Q: What does ML-r2SCAN meta-GGA give for the neutral point defect V_C in C2 N2 Ta1 in R-3m (under carbon-rich conditions)?
A: The formation energy is -0.2 eV.

Task: estimate the ML-r2SCAN meta-GGA result for the neutral point defect V_N in Fe1 N1 Ni2 Rh1 in P4/mmm (under nitrogen-rich conditions).
Answer: formation energy 0.5 eV

Q: What does ML-r2SCAN meta-GGA give for the neutral point defect v_O in Nb1 O8 V1 Y2 in I-4 (under oxygen-rich conditions)?
A: The formation energy is 4.9 eV.

Q: What does ML-r²SCAN+rVV10 give for a neutral P vacancy in Na6PH3Se4S9 in P1 (P-rich)?
A: The formation energy is 2.4 eV.

Task: estimate the ML-r2SCAN meta-GGA result for the neutral point defect V_Bi in Bi1 O7 Ta8 in Cmmm (under bismuth-rich conditions).
Answer: formation energy 1.1 eV

Task: estimate the ML-r2SCAN meta-GGA result for a neutral Bi vacancy in La4TiBiIrPt2 in P4mm (Bi-rich).
Answer: formation energy 3.1 eV

Task: estimate the ML-r2SCAN meta-GGA result for a neutral Cu vacancy in ZnGa19CuNi17 in Fm-3m (Cu-rich).
Answer: formation energy -0.3 eV

Task: estimate the ML-r2SCAN meta-GGA result for the neutral point defect V_S in As7 Be6 Ra3 S1 in P-1 (under sulfur-rich conditions).
Answer: formation energy 4.4 eV

Q: What does ML-r²SCAN+rVV10 give for the neutral point defect V_Cd in Cd1 Se3 Zn2 in Imm2 (under cadmium-rich conditions)?
A: The formation energy is 3.6 eV.

Task: estimate the ML-r2SCAN meta-GGA result for a neutral O vacancy in SrMgSi2O6 in C2/c (O-rich).
Answer: formation energy 6.0 eV

Task: estimate the ML-r2SCAN meta-GGA result for a neutral N vacancy in Ti7Nb2N9 in Fm-3m (N-rich).
Answer: formation energy 1.1 eV

Q: What does ML-r2SCAN meta-GGA give for the neutral point defect V_As in As7 Dy2 Rh12 in P-3 (under arsenic-rich conditions)?
A: The formation energy is 2.6 eV.